rhombohedral BiSrSe3 (bismuth strontium selenide) (space group R-3) was studied in ML-HSE06+D3, where its atomic volume equals 29.1 A^3/atom. orthorhombic intermetallic YIrPd4 (space group Cmcm) was studied in ML-r2SCAN, where its atomic volume equals 16.6 A^3/atom. hexagonal Nb12Cu2Pt2S19 (niobium copper platinum sulfide) (space group P-6) was studied in ML-PBEsol, where its atomic volume equals 17.2 A^3/atom. rhombohedral MgSr7Te16 (magnesium strontium telluride) (space group R-3) was studied in ML-r²SCAN+rVV10, where its atomic volume equals 35.6 A^3/atom. Cd2TiMoO6 (space group P21/c) was studied in ML-r2SCAN, where its atomic volume equals 11.4 A^3/atom. Ba2CuAg7 (space group P-4m2) was studied in ML-r2SCAN, where its atomic volume equals 24.4 A^3/atom. orthorhombic intermetallic Ca3Pt2Zn (space group Pnma) was studied in ML-r2SCAN, where its atomic volume equals 23.7 A^3/atom. hexagonal Mg3SnC2 (magnesium tin carbide) (space group P63/mmc) was studied in ML-r2SCAN, where its atomic volume equals 16.2 A^3/atom. Within ML-r²SCAN+rVV10, orthorhombic TiTlSn6Mo2O14 (space group Cmc21) is found to have an atomic volume of 15.5 A^3/atom. AlTa5N8 (space group F-43m) was studied in ML-r2SCAN, where its atomic volume equals 11.3 A^3/atom. Within ML-r2SCAN, monoclinic Y4MnOTe6 (space group Pm) is found to have an atomic volume of 27.9 A^3/atom. Within ML-r2SCAN, HfZr10CuIrRh (space group P4/mmm) is found to have an atomic volume of 20.5 A^3/atom.